Surrogate-model predictions for possibly hypothetical materials (not simulated directly)

ML-DFT-r2SCAN gives europium aluminum germanide (EuAl<sub>2</sub>Ge<sub>2</sub>) in P-3m1 a shear modulus of 44.1 GPa. ML-DFT-r2SCAN predicts that Ti<sub>2</sub>CP (0001) in P6<sub>3</sub>/mmc has an electron work function of 5.45 eV. ML-r2SCAN and HSE06 predicts that CaV<sub>2</sub>O<sub>2</sub>(GeO<sub>4</sub>)<sub>2</sub> in C2/c has a static k value of 15.0. ML-r2SCAN+rVV10 predicts that a neutral S vacancy defect in magnesium mercury cadmium sulfide (Mg<sub>8</sub>Hg<sub>3</sub>CdS<sub>12</sub>) in P1 (S-rich conditions) has an energy of formation of 2.39 eV. ML-r2SCAN+rVV10 gives C2/m CuAl(001) on Pm-3m BaSnO3(100) (remark: this method failed a lab check) a work of separation of 2.55 J/m2. ML-r2SCAN with hybrid band edges predicts that amorphous Dy0.6Zr0.4O1.46N0.16 on GaN (remark: a learned potential made the glass; this method failed a lab check; 4f levels left out) has a conduction-band offset ΔE<sub>c</sub> (Dy<sub>0.6</sub>Zr<sub>0.4</sub>O<sub>1.46</sub>N<sub>0.16</sub> relative to GaN) of 1.36 eV. ML-DFT-HSE06 predicts that a Cl-for-S substitution in Ba<sub>2</sub>SeS in R-3m (remark: further charges may be stable) has a (1+/0) CTL above the VBM of 2.90 eV. ML-DFT-r2SCAN predicts that CaLaYHgO<sub>4</sub> in R3 has a predicted energy gap of 2.61 eV. ML-r2SCAN+rVV10 gives BAs (110) (F-43m) deposited on Sr<sub>3</sub>SnO (110) (Pm-3m) (remark: this method failed a lab check) a work of separation of 1.02 J/m2. ML-r2SCAN+rVV10 gives C<sub>9</sub>H<sub>14</sub>Br<sub>5</sub>Cu<sub>2</sub>As in P-1 a B<sub>0</sub> of 13.2 GPa. ML-DFT-r2SCAN predicts that thulium iron copper antimonide (Tm<sub>4</sub>FeCu<sub>4</sub>Sb<sub>12</sub>) in Pmmm has a B<sub>0</sub> of 73 GPa. ML-HSE06 with spin–orbit coupling predicts that the junction between In<sub>x</sub>Ga<sub>1−x</sub>Sb (x = 0.3125) and In<sub>x</sub>Al<sub>1−x</sub>Sb (x = 0.125) on a (001) InAs substrate (remark: this method failed a lab check) has a barrier height for electrons going from In<sub>0.3125</sub>Ga<sub>0.6875</sub>Sb to In<sub>0.125</sub>Al<sub>0.875</sub>Sb of 0.50 eV. ML-DFT-r2SCAN predicts that RbPaAs<sub>2</sub>O<sub>8</sub> in P-3m1 has an effective mass of electrons of 7.4 mₑ. ML-r2SCAN+rVV10 gives C<sub>28</sub>F<sub>26</sub>Zn<sub>2</sub>N<sub>4</sub>O<sub>10</sub> in P-1 an effective mass of holes of 11.4 mₑ. ML-r2SCAN+rVV10 predicts that Cmce Ga(111) on Fm-3m Cs2TeCl6(110) (remark: this method failed a lab check) has a work of separation of 0.38 J/m2. ML-DD-RSH-CAM gives Li on C's site in C7H4BrN in P21/c (remark: further charges may be stable) a (0/1-) CTL above the VBM of 2.87 eV. ML-DFT-r2SCAN predicts that the (010) surface of Fe5Os4Ge in Cmmm has an electron work function of 4.80 eV. ML-DFT-PBEsol predicts that Cr<sub>3</sub>SiO in Cmcm has an electrical resistivity at 300 K of 103 μΩ-cm. ML-DFT-r2SCAN gives Ca2Mg4Al6Si3MoN16 in C2221 an isotopically pure average lattice thermal conductivity at 300 K (r2SCAN, BTE) of 16.6 W/m-K. ML-r2SCAN+rVV10 gives SiO<sub>2</sub>–GeO<sub>2</sub>–ZrO<sub>2</sub> glass (37 mol% SiO<sub>2</sub>, 36 mol% GeO<sub>2</sub>, 27 mol% ZrO<sub>2</sub>) (remark: a learned potential made the glass) a mass density ρ<sub>m</sub> of 3.54 g cm⁻³. ML-DFT-HSE06 gives KAsO<sub>2</sub> in C2/c an ε<sub>inf</sub> of 2.82. an ML model of a dielectric-dependent hybrid with spin–orbit coupling gives the junction between K<sub>x</sub>Ag<sub>1−x</sub>NbO<sub>3</sub> (x = 0.5) and KTa<sub>x</sub>Nb<sub>1−x</sub>O<sub>3</sub> (x = 0.75) on a (001) KTaO<sub>3</sub> substrate (remark: this method failed a lab check) a barrier height for holes going from K<sub>0.5</sub>Ag<sub>0.5</sub>NbO<sub>3</sub> to KTa<sub>0.75</sub>Nb<sub>0.25</sub>O<sub>3</sub> of 0.42 eV. ML-r2SCAN+rVV10 predicts that Cu2BeSiTe2S2 in C2 has a B<sub>0</sub> of 76 GPa. ML-r2SCAN+rVV10 gives Al<sub>2</sub>O<sub>3</sub>–B<sub>2</sub>O<sub>3</sub>–SiO<sub>2</sub>–GeO<sub>2</sub> glass (29.7 mol% Al<sub>2</sub>O<sub>3</sub>, 26.6 mol% B<sub>2</sub>O<sub>3</sub>, 34.4 mol% SiO<sub>2</sub>, 9.4 mol% GeO<sub>2</sub>) (remark: a learned potential made the glass) a Young's modulus E of 67 GPa. ML-DFT-r2SCAN predicts that Sn<sub>21</sub>As<sub>8</sub>Te<sub>71</sub> glass (at.%) (remark: a learned potential made the glass) has an ε<sub>s</sub> of 40.0. ML-DFT-r2SCAN predicts that intermetallic CaTi<sub>5</sub>Sn<sub>4</sub> in Pmmn has a predicted energy gap of 0.00 eV. ML-r2SCAN with HSE06's shift predicts that amorphous Ag26Ge11Te63 (remark: a learned potential made the glass; this method failed a lab check) has a predicted E<sub>g</sub> (Tauc) of 0.39 eV. ML-DFT-r2SCAN gives hafnium iridium boride (HfIr<sub>3</sub>B) in Pm-3m a predicted energy gap of 0.00 eV. ML-DFT-HSE06 predicts that monoclinic AlB₂BiO₆ in C2, no. 5 has a predicted energy gap of 5.59 eV. ML-r2SCAN+rVV10 predicts that K<sub>2</sub>TlH<sub>2</sub>SCl<sub>11</sub> in Pmma has an effective mass of electrons of 1.71 mₑ. ML-DFT-r2SCAN predicts that Pd2As on CdTe(001) has an energy per unit interface area of 0.55 J/m2. ML-DFT-r2SCAN gives CuNi<sub>2</sub>Mo<sub>2</sub>PdW<sub>2</sub> in C2/m a formation energy of 0.03 eV/atom.